Surrogate-model predictions

Task: estimate the ML-estimated r2SCAN+rVV10 result for the interface between Zr (0001) and PbF₂ (111) (fluorite type) (remark: this method failed a lab check: a work of adhesion's change between two substrates).
Answer: interface separation energy 2.3 J/m2

Q: What does ML-estimated r2SCAN+rVV10 give for ThTe (110) covered by NiGe (101)?
A: The work of separation per unit area is 2.2 J/m2.

Q: What does ML-estimated r2SCAN+rVV10 give for I4/m Ti5Se4(110) on Fm-3m Co2MnSi(111)?
A: The work of separation per unit area is 2.3 J/m2.

Task: estimate the ML-estimated r2SCAN+rVV10 result for BaSb₂O₆ (112̄0) covered by InPS₄ (100).
Answer: work of separation per unit area 0.7 J/m2

Q: What does ML-estimated r2SCAN+rVV10 give for KYS₂ (0001) covered by Cu (111) (remark: this method failed a lab check: work of separation)?
A: The work of separation per unit area is 0.3 J/m2.

Task: estimate the ML-estimated r2SCAN+rVV10 result for CuScO₂ (101̄0) covered by Li (110) (remark: this method failed a lab check: work of separation).
Answer: work of separation per unit area 1.2 J/m2

Q: What does ML-estimated r2SCAN+rVV10 give for Mo₂N (001) covered by Co₂Al₉ (001)?
A: The work of separation per unit area is 3.7 J/m2.

Task: estimate the ML-estimated r2SCAN+rVV10 result for V₃Ge (110) covered by SmRh (100).
Answer: work of separation per unit area 5.1 J/m2

Q: What does ML-estimated r2SCAN+rVV10 give for ScF₃ (110) covered by SrHg (111) (remark: this method failed a lab check: work of separation)?
A: The work of separation per unit area is 0.7 J/m2.

Task: estimate the ML-estimated r2SCAN+rVV10 result for cubic GeTe (111) covered by ZnAs (001).
Answer: work of separation per unit area 0.5 J/m2

Q: What does ML-estimated r2SCAN+rVV10 give for InGaP₂ (112) [zincblende (110)] covered by Sr₂ZnN₂ (001)?
A: The work of separation per unit area is 0.6 J/m2.

Task: estimate the ML-estimated r2SCAN+rVV10 result for AgAlS₂ (101) covered by MgGeP₂ (101).
Answer: work of separation per unit area 1.2 J/m2

Q: What does ML-estimated r2SCAN+rVV10 give for BaSnO₃ (110) covered by ZrN (100) (remark: this method failed a lab check: work of separation)?
A: The work of separation per unit area is 2.8 J/m2.

Q: What does ML-estimated r2SCAN+rVV10 give for hexagonal Co (101̄1) covered by YSi (001)?
A: The work of separation per unit area is 2.8 J/m2.

Task: estimate the ML-estimated r2SCAN+rVV10 result for InAs (110) covered by TaS₂ (0001) (remark: this method failed a lab check: work of separation).
Answer: work of separation per unit area 0.4 J/m2

Task: estimate the ML-estimated r2SCAN+rVV10 result for KMgF₃ (100) covered by Ac (100) (remark: this method failed a lab check: work of separation).
Answer: work of separation per unit area 0.7 J/m2